Machine-learning estimates, not calculations

Formula & Functional & Remark & Result \\
\hline
Cu(001) on α-silicon nitride-structured Si3N4(0001) & surrogate r2SCAN+rVV10 & this method failed its lab check & ideal work of separation (W_sep) 1.93 J/m² \\
Pm-3m LaMg(110) on Ccce AuSn4(010) & surrogate r2SCAN+rVV10 & - & separation work 1.93 J/m² \\
Nb(100) [Im-3m] deposited on Nb2Se3(10-1) [P2_1/m] & surrogate r2SCAN+rVV10 & - & separation work 2.55 J/m² \\
Nb3S4(11-20) [P6_3/m] deposited on Ni3Si(100) [Pm-3m] & surrogate r2SCAN+rVV10 & - & separation work 2.38 J/m² \\
NiBr2(0001) [R-3m] deposited on Rb3AuO(110) [Pm-3m] & surrogate r2SCAN+rVV10 & - & separation work 0.3 J/m² \\
P63/mmc Ru(10-11) on Pnma CoB(001) & surrogate r2SCAN+rVV10 & - & separation work 5.12 J/m² \\
NiSi2(111) [Fm-3m] deposited on NaF(100) [Fm-3m] & surrogate r2SCAN+rVV10 & this method failed a lab check: work of separation & separation work 0.4 J/m² \\
Ce(111) on NaCl(001) (rock salt structure) & surrogate r2SCAN+rVV10 & this method failed a lab check: a work of adhesion's change between two substrates & ideal work of separation (W_sep) 0.54 J/m² \\
P21/m ZrTe3(001) on Pm-3m ScPd3(100) & surrogate r2SCAN+rVV10 & - & separation work 1.95 J/m² \\
NbAs(001) [I4_1md] deposited on SrZrN2(10-14) [R-3m] & surrogate r2SCAN+rVV10 & this method failed a lab check: work of separation & separation work 3.63 J/m² \\
YSe(100) [Fm-3m] deposited on PdSi(011) [Pnma] & surrogate r2SCAN+rVV10 & - & separation work 1.79 J/m² \\
Pm-3m YbPd(110) on P3121 BeF2(10-10) & surrogate r2SCAN+rVV10 & this method failed a lab check: work of separation & separation work 1.18 J/m² \\
I-43d Y2C3(110) on Fm-3m Rb2O(110) & surrogate r2SCAN+rVV10 & this method failed a lab check: work of separation & separation work 1.39 J/m² \\
Fd-3m LuRh2(100) on Aem2 Bi2TeO5(100) & surrogate r2SCAN+rVV10 & this method failed a lab check: work of separation & separation work 2.12 J/m² \\
Mo3Ge(100) [Pm-3n] deposited on ZrC(100) [Fm-3m] & surrogate r2SCAN+rVV10 & - & separation work 3.89 J/m² \\
MoP(0001) [P-6m2] deposited on KO(111) [Cmce] & surrogate r2SCAN+rVV10 & this method failed a lab check: work of separation & separation work 0.72 J/m² \\